## interface between MgIr2 and SiGe(001)
ML-DFT-r2SCAN results
interface energy E_int: -0.17 J m⁻²

## interface between LaB6 and CdSe(000-1)
ML-DFT-r2SCAN results
interface energy E_int: 0.28 J m⁻²

## interface between WB and AlGaSb2(110)
ML-DFT-r2SCAN results
interface energy E_int: 1.55 J m⁻²

## Hf2Pd on SiGe(001)
ML-DFT-r2SCAN results
interface energy E_int: 0.23 J m⁻²

## interface between Mo2N and GaSb(001)
ML-DFT-r2SCAN results
interface energy E_int: 0.97 J m⁻²

## interface between ZrPd3 and Si(110)
ML-DFT-r2SCAN results
interface energy E_int: 0.69 J m⁻²

## AuPb3 on SiGe(110)
ML-DFT-r2SCAN results
interface energy E_int: 0.72 J m⁻²

## interface between ScPd and InAlP2(001)
ML-DFT-r2SCAN results
interface energy E_int: -0.22 J m⁻²

## WGe2 on AlAs(110)
ML-DFT-r2SCAN results
interface energy E_int: 1.40 J m⁻²

## interface between ZrNi3 and β-Ga2O3(001)
ML-DFT-r2SCAN results
interface energy E_int: -0.31 J m⁻²

## MgB2 on In2AsP(001)
ML-DFT-r2SCAN results
interface energy E_int: 0.62 J m⁻²

## interface between PdBi2 and GaP(110)
ML-DFT-r2SCAN results
interface energy E_int: 0.82 J m⁻²

## interface between MoN and AlP(110)
ML-DFT-r2SCAN results
interface energy E_int: -2.49 J m⁻²

## interface between ScNi2 and InAlAs2(001)
ML-DFT-r2SCAN results
interface energy E_int: 0.18 J m⁻²

## interface between MgEr and BP(001)
ML-DFT-r2SCAN results
interface energy E_int: -0.34 J m⁻²

## interface between MoN and CdZnTe2(110)
ML-DFT-r2SCAN results
interface energy E_int: -2.03 J m⁻²

## Co2Si on AlGaN2(000-1)
ML-DFT-r2SCAN results
interface energy E_int: 2.45 J m⁻²

## interface between Cu and InAs(001)
ML-DFT-r2SCAN results
interface energy E_int: 1.01 J m⁻²

## interface between YIr and O-terminated diamond(111)
ML-DFT-r2SCAN results
interface energy E_int: -5.65 J m⁻²

## interface between Er3Si5 and In2AsP(001)
ML-DFT-r2SCAN results
interface energy E_int: 0.00 J m⁻²

## interface between Y3Si5 and β-Ga2O3(001)
ML-DFT-r2SCAN results
interface energy E_int: -2.51 J m⁻²

## interface between TaPt3 and CdSe(000-1)
ML-DFT-r2SCAN results
interface energy E_int: 1.23 J m⁻²

## interface between HfIr3 and CdZnTe2(110)
ML-DFT-r2SCAN results
interface energy E_int: 1.07 J m⁻²

## interface between VP and Cd2SeTe(001)
ML-DFT-r2SCAN results
interface energy E_int: 1.29 J m⁻²